# ML estimates for possibly hypothetical materials (not simulated directly)

| formula | space group | system | theory | remark | result |
|---|---|---|---|---|---|
| K2NdP2S7 | P21/c, No. 14 | - | ML-r²SCAN + SOC | 4f levels left out | r2SCAN band gap with spin-orbit coupling 2.79 eV |
| Hf5Zr15Mn12Fe4Ag4 | R-3m, No. 166 | - | ML-DFT-r2SCAN | - | elastic stiffness constant C44 50.2 GPa |
| Rb3SeS2 | Immm, No. 71 | - | ML-r²SCAN+rVV10 and r²SCAN | - | conduction-band polaron mass 1.31 m_0 |
| AlRhGa | P42/mmc, No. 131 | - | ML-DFT-r2SCAN | probably metallic, and in good metals electrons carry most of the heat | κ_min 0.97 W/(m K) |
| Cu3GaSe4 | I-42m | - | ML-DFT-r2SCAN | - | bulk modulus (K) 74 GPa |
| Ga2Au4GeBi | P-3m1, No. 164 | - | ML-DFT-r2SCAN | - | shear sound velocity 1.101 km s⁻¹ |
| RbBaNO4 | Pnma, No. 62 | - | ML-DFT-r2SCAN | - | modulus of elasticity in tension 57 GPa |
| K2YGaBr6 | R3 | - | ML-r²SCAN+rVV10 | - | hole effective mass mh* in the (001) plane 1.89 m_0 |
| Cu2Al2O5 | R-3m, No. 166 | - | ML-DFT-r2SCAN | - | absorption cross section per unit volume of a small sphere in water from 400 to 700 nm 5.39 μm²/μm³ |
| Y8AsP3Te4 | R-3m, No. 166 | - | ML-r²SCAN+rVV10 | - | imaginary part of the dielectric constant due to interband transitions at 0.5 eV 6.4 |
| Zr2CuAs4 | P-4m2 | - | ML-DFT-r2SCAN | - | cohesive energy with SOC 4.62 eV per atom |
| Cu2NiO3 | Immm, No. 71 | at 300 K | ML-r²SCAN+U | - | isochoric heat capacity per unit volume 3.44 MJ/(m³ K) |
| Pd2In3 | Immm, No. 71 | - | ML-DFT-r2SCAN | - | DOS at EF 0.294 per eV per atom |
| Co3V2O8 | R-3m, No. 166 | - | ML-r²SCAN+U | - | ν 0.313 |
| TiCr7F16 | Immm, No. 71 | - | ML-DFT-r2SCAN | - | shear sound velocity 2.56 km s⁻¹ |
| V2O2F3 | C2/c, No. 15 | - | ML-r²SCAN and HSE06 | - | frequency ω of the strongest infrared-active mode 576 cm^-1 |